About these data: all values are estimated by a machine-learned model of the named method and are neither calculated nor measured. Some random noise has been added.

With the ML-predicted r2SCAN functional, the best-site segregation energy for the Hf3Ge2/Si(001) interface with the B_Si substitutional defect (remark: an idealized interface) works out to -1.45 eV.
Q: What is the ML-predicted r2SCAN solute segregation energy (energy with the dopant at its preferred interface site less that with it in the semiconductor) for substitutional Ga on the Si site at the junction of La3In and Si(001) (remark: an idealized interface)? A: about -1.5 eV.
Result for ScGe on SiGe(001) with interstitial Nb at the interface (remark: an idealized interface), ML-predicted r2SCAN level, segregation energy per dopant atom: -1.2 eV.
Modelling YGe (CrB type) on Si(110) with interstitial W at the interface (remark: an idealized interface) with ML-predicted r2SCAN, one finds that the segregation energy (negative when the best interface site is more stable than a site inside the semiconductor) is -3.19 eV.
As for an extra S atom between lattice sites located at the Si(001)/amorphous Mg0.8Al0.2O1.1 boundary (remark: an idealized interface; a learned potential made the glass), the segregation energy with ML-predicted r2SCAN comes out at -2.3 eV.
Turning to interstitial Nb at the boundary between Si(001) and a film of Al (remark: an idealized interface), the ML-predicted r2SCAN bulk-to-interface transfer energy (dopant energy at the best interface site minus that in the semiconductor) amounts to -1.5 eV.
For the segregation energy (energy change on moving the dopant from inside the semiconductor to its most stable interface site) for N on a host lattice site at an interface site in the PtTe2/Si(110) stack (remark: an idealized interface), the ML-predicted r2SCAN value is -1.5 eV.
Our ML-predicted r2SCAN estimate of the segregation energy (minimum dopant energy over interface sites minus its energy within the semiconductor) for a substitutional Bi atom placed at the Nb-on-Ge(111) interface (remark: an idealized interface) is about -1.48 eV.
For an extra C atom between lattice sites at the interface between Y5Ge3 and Si(001) (remark: an idealized interface), the ML-predicted r2SCAN segregation energy (final minus initial energy as the dopant leaves the semiconductor interior for the best interface site) is about -3.2 eV.
For reference, the ML-predicted r2SCAN dopant segregation energy (positive if the dopant prefers the semiconductor interior to every interface site) for Ru at an interstitial site sitting between the ScNiSi film and the Si(001) surface (remark: an idealized interface) is -1.99 eV.
The ML-predicted r2SCAN result for the segregation energy (minimum dopant energy over interface sites minus its energy within the semiconductor) of an interstitial W atom in the interfacial region of Ir/Si(110) (remark: an idealized interface) is -2.5 eV.
For the Ni2Si (Co2Si type)/SiGe(110) interface with a single In atom replacing Si (remark: an idealized interface), the dopant segregation energy (best interface site relative to the semiconductor interior, negative if the interface is preferred) expected from ML-predicted r2SCAN is -0.6 eV.
The segregation energy per atom (most stable interface position minus a position inside the semiconductor) that ML-predicted r2SCAN assigns to a single Pd interstitial at the interface of Ge(001) with an overlayer of V3Ir (remark: an idealized interface) is -1.9 eV.
For the segregation energy (minimum dopant energy over interface sites minus its energy within the semiconductor) of interstitial Na placed at the YB12 (relaxed from COD 2310102)-on-Si(110) interface (remark: an idealized interface), ML-predicted r2SCAN yields -0.9 eV.
Note that the ML-predicted r2SCAN interface segregation energy for one Mg atom in place of a host Si atom at an interface site in the Lu/SiGe(110) stack (remark: an idealized interface) is -1.6 eV.
The ML-predicted r2SCAN segregation energy per atom (most stable interface position minus a position inside the semiconductor) for the YRh2 (relaxed from COD 1537870)/Si(001) heterointerface hosting C at a site normally held by Si (remark: an idealized interface) is -1.0 eV.
